{"compound": "Sr0.5Pb0.5TiO3/LaScO3 heterojunction, pseudomorphic on KTaO3(001)", "method": "an ML model of a dielectric-dependent hybrid+SOC", "remark": "this method failed a lab check", "hole barrier from Sr0.5Pb0.5TiO3 into LaScO3 [eV]": 0.9}
{"compound": "Ba0.5Pb0.5TiO3/BiScO3 heterojunction, pseudomorphic on AgNbO3(001)", "method": "an ML model of a dielectric-dependent hybrid+SOC", "remark": "this method failed a lab check", "hole barrier from Ba0.5Pb0.5TiO3 into BiScO3 [eV]": -0.1}
{"compound": "KNbO3/LaAl0.5In0.5O3 heterojunction, pseudomorphic on SrTiO3(001)", "method": "an ML model of a dielectric-dependent hybrid+SOC", "remark": "this method failed a lab check", "hole barrier from KNbO3 into LaAl0.5In0.5O3 [eV]": 0.1}
{"compound": "β-(Al0.25Ga0.75)2O3/β-(Al0.625Ga0.375)2O3 heterojunction, pseudomorphic on β-AlIn0.5Ga0.5O3(001)", "method": "an ML model of a dielectric-dependent hybrid+SOC", "remark": "this method failed a lab check", "hole barrier from β-Al0.5Ga1.5O3 into β-Al1.25Ga0.75O3 [eV]": 0.2}